B$_{3}$O$_{3}$S in R-3 by ML-DFT-r2SCAN => vibrational free energy F$_{vib}$ at T = 50 K 122.4 meV/atom
Ag$_{2}$YInS$_{4}$ in I-4 by ML-DFT-r2SCAN => vibrational free energy F$_{vib}$ at T = 50 K 29.2 meV/atom
CaCdZn$_{2}$Se$_{4}$ in I-42m by ML-r2SCAN+rVV10 => vibrational free energy F$_{vib}$ at T = 50 K 25.1 meV/atom
KY$_{18}$Os$_{3}$Pb$_{2}$I$_{35}$ in I4/mcm by ML-r2SCAN+rVV10 => vibrational free energy F$_{vib}$ at T = 50 K 15.7 meV/atom
BaBAsO in P6$_{3}$mc by ML-DFT-r2SCAN => vibrational free energy F$_{vib}$ at T = 50 K 62.1 meV/atom
NaAlH$_{4}$ in Pnma by ML-DFT-r2SCAN => vibrational free energy F$_{vib}$ at T = 50 K 136.1 meV/atom
Er$_{2}$Fe$_{2}$Si$_{2}$C in C2/m by ML-DFT-r2SCAN => vibrational free energy F$_{vib}$ at T = 50 K 50.9 meV/atom
MgGe$_{3}$O$_{7}$ in P4$_{1}$22 by ML-DFT-r2SCAN => vibrational free energy F$_{vib}$ at T = 50 K 81.1 meV/atom
SnSO$_{4}$ in Pm by ML-DFT-r2SCAN => vibrational free energy F$_{vib}$ at T = 50 K 82.9 meV/atom
Hf$_{2}$ON$_{2}$ in Pban by ML-DFT-r2SCAN => vibrational free energy F$_{vib}$ at T = 50 K 68.8 meV/atom
Cd$_{2}$P$_{2}$O$_{7}$ in C2/c by ML-DFT-r2SCAN => vibrational free energy F$_{vib}$ at T = 50 K 86.0 meV/atom
YCr$_{3}$Mo$_{4}$P$_{9}$N$_{3}$ in C2/c by ML-DFT-r2SCAN => vibrational free energy F$_{vib}$ at T = 50 K 58.8 meV/atom
SrMo4O8(AsO4)2 in I-42m by ML-r2SCAN+U => vibrational free energy F$_{vib}$ at T = 50 K 74.3 meV/atom
Ga$_{5}$As$_{3}$Se$_{3}$ in P-31m by ML-DFT-r2SCAN => vibrational free energy F$_{vib}$ at T = 50 K 30.6 meV/atom
CaFe2O4-type SrIn$_{2}$O$_{4}$ by ML-DFT-r2SCAN => vibrational free energy F$_{vib}$ at T = 50 K 55.3 meV/atom
BiCoBO$_{6}$ in P4$_{2}$nm by ML-r2SCAN+U => vibrational free energy F$_{vib}$ at T = 50 K 82.3 meV/atom